1. Y3Si2S8I [C2/c], (110) surface, from the bulk band edges: ML-DFT-HSE06 ionization energy 7.19 eV
2. cubic Ga<sub>3</sub>AlN<sub>4</sub> [#215], (100) surface plane, from the bulk band edges: ML-DFT-HSE06 ionization energy 5.99 eV
3. MgO [F-43m], (110) surface, from the bulk band edges: ML-DFT-HSE06 ionization energy 6.83 eV
4. rhombohedral LiSbS<sub>2</sub> [#148], (21-31) surface plane, from the bulk band edges: ML-r²SCAN+rVV10 ionization energy 5.46 eV
5. monoclinic Cs<sub>3</sub>TiBr<sub>6</sub> [#15], (100) surface plane, from the bulk band edges: ML-r²SCAN+U+rVV10 ionization energy 4.70 eV
6. vacancy-ordered double perovskite cesium hexachlorotitanate, (110) surface plane, from the bulk band edges: ML-DFT-HSE06 ionization energy 7.95 eV
7. monoclinic Zn<sub>3</sub>MnO<sub>2</sub>(AlO<sub>3</sub>)<sub>2</sub> [#12], (111) surface plane, from the bulk band edges: ML-DFT-HSE06 ionization energy 7.04 eV
8. NdBiO4 [C2/c], (100) surface, from the bulk band edges: ML-DFT-r2SCAN (remark: 4f levels left out) ionization energy 6.06 eV
9. triclinic SrCuCrF<sub>6</sub> [#2], (01-1) surface plane, from the bulk band edges: ML-DFT-r2SCAN ionization energy 4.94 eV
10. monoclinic K<sub>2</sub>SnP<sub>2</sub>O<sub>7</sub> [#14], (001) surface plane, from the bulk band edges: ML-DFT-HSE06 ionization energy 6.30 eV
11. tetragonal CaHo<sub>2</sub>PdO<sub>5</sub> [#127], (110) surface plane, from the bulk band edges: ML-DFT-r2SCAN (remark: 4f levels left out) ionization energy 3.70 eV
12. ReSeS [C2/c], (31-1) surface, from the bulk band edges: ML-DFT-r2SCAN ionization energy 5.33 eV
13. Sr3Al2O6 [P21/c], (101) surface, from the bulk band edges: ML-DFT-HSE06 ionization energy 5.59 eV
14. orthorhombic LiCrO<sub>4</sub> [#63], (001) surface plane, from the bulk band edges: ML-r²SCAN+U ionization energy 7.50 eV
15. Rh2O3(II)-type indium oxide, (010) surface plane, from the bulk band edges: ML-DFT-HSE06 ionization energy 7.86 eV
16. monoclinic Pb<sub>3</sub>Bi<sub>2</sub>Se<sub>6</sub> [#12], (001) surface plane, from the bulk band edges: ML-r²SCAN+rVV10 ionization energy 5.19 eV
17. InAsSe3 [Pnma], (101) surface, from the bulk band edges: ML-DFT-HSE06 ionization energy 5.56 eV
18. monoclinic Ba<sub>3</sub>YMo<sub>2</sub>O<sub>9</sub> [#12], (30-1) surface plane, from the bulk band edges: ML-r²SCAN+U ionization energy 3.88 eV
19. tetragonal titanium tetrafluoride [#141], (101) surface plane, from the bulk band edges: ML-DFT-r2SCAN ionization energy 10.83 eV
20. hexagonal Ca<sub>4</sub>Zn<sub>3</sub>F<sub>14</sub> [#189], (10-10) surface plane, from the bulk band edges: ML-DFT-r2SCAN ionization energy 8.10 eV
21. triclinic Ta<sub>14</sub>V<sub>7</sub>Co<sub>9</sub>O<sub>45</sub> [#2], (01-1) surface plane, from the bulk band edges: ML-DFT-HSE06 ionization energy 4.59 eV
22. tetragonal RbCuO [#139], (101) surface plane, from the bulk band edges: ML-DFT-r2SCAN ionization energy 2.16 eV
23. trigonal Ca<sub>3</sub>SrTa<sub>2</sub>O<sub>9</sub> [#164], (01-11) surface plane, from the bulk band edges: ML-DFT-HSE06 ionization energy 5.84 eV
24. triclinic CaCuGe<sub>4</sub>O<sub>10</sub> [#2], (110) surface plane, from the bulk band edges: ML-DFT-r2SCAN ionization energy 6.92 eV
25. hexagonal potassium antimonide, (10-11) surface plane, from the bulk band edges: ML-DFT-r2SCAN ionization energy 2.29 eV
26. monoclinic Sr<sub>5</sub>InS<sub>6</sub> [#12], (100) surface plane, from the bulk band edges: ML-DFT-HSE06 ionization energy 4.19 eV
27. monoclinic BaMo<sub>2</sub>O<sub>6</sub> [#12], (201) surface plane, from the bulk band edges: ML-r²SCAN+U ionization energy 5.39 eV
28. orthorhombic PtAs<sub>2</sub>O<sub>6</sub> [#53], (130) surface plane, from the bulk band edges: ML-DFT-r2SCAN ionization energy 7.25 eV
29. monoclinic KVOF<sub>3</sub> [#12], (20-1) surface plane, from the bulk band edges: ML-r²SCAN+U ionization energy 5.62 eV
30. NaAgUSe3 [Cmcm], (131) surface, from the bulk band edges: ML-DFT-HSE06 ionization energy 5.54 eV
31. rhombohedral ScSb<sub>3</sub>Te<sub>6</sub> [#166], (0001) surface plane, from the bulk band edges: ML-DFT-HSE06 ionization energy 5.31 eV
32. orthorhombic silver thioarsenate [#31], (110) surface plane, from the bulk band edges: ML-DFT-HSE06 ionization energy 6.10 eV